Estimates, from a fitted model

Each compound, then its ML-estimated Debye θ [K]
BaCu2SnO4: 300
ZnCoSb: 320
LaTePt4 (F-43m): 208
TaRhMg3: 292
DyNiAg: 231
LiSn2Pt: 230
BaNa2SiS4: 269
Cd3Ge2Te6: 154
LaPt0.86Si1.14: 248
As3Cr3Cs2: 183
NdSc2B2: 380
Ba0.95Sr0.05Zn2P2: 306
Sn4Se9: 181
SnNi3N (Pm-3m): 287
Au0.86Fe0.14: 162
BaSnP: 219